ML estimates for possibly hypothetical materials (not first-principles results):

When Mg<sub>3</sub>V<sub>8</sub>Cr<sub>2</sub>Co<sub>2</sub> [Cmcm] is calculated with ML-r²SCAN, the formation energy per atom is 0.05 eV/atom.

We ran ML-r2SCAN+rVV10 on Sb (0001) deposited on rutile-structured ZnF<sub>2</sub> (110) (remark: this method failed a lab check) and found that its work of separation is 0.32 J/m2.

When a (0 0 1)-oriented surface of Gd<sub>2</sub>Ta<sub>3</sub>Ge<sub>4</sub> [Pnma] is calculated with ML-r²SCAN, the vacuum work function is 3.80 eV.

When P<sub>5</sub>Sn [Cmmm] is calculated with ML-r²SCAN, the estimated E<sub>gap</sub> is 0.00 eV.

When a (0 1 2)-oriented surface of Ag<sub>4</sub>Cu<sub>4</sub>Al<sub>8</sub>Ni<sub>15</sub>Zn [P1] is calculated with ML-r²SCAN, the surface energy is 1.70 J/m2.

When Eu2Hf2Se3O3 [P1] is calculated with ML-r²SCAN, the electron effective mass is 0.91 m₀.

We ran ML-r2SCAN with HSE06 band edges on interstitial H (H<sub>i</sub>) in Ga<sub>7</sub>AlP<sub>8</sub> [F-43m] (growth conditions giving the lowest defect formation energy) (remark: further charges may be stable) and found that its formation energy with the Fermi level at midgap is 2.25 eV.

We ran ML-r2SCAN with HSE06 band edges on VP on a GaN (0001) substrate (remark: this method failed a lab check) and found that its n-type Schottky barrier is 1.17 eV.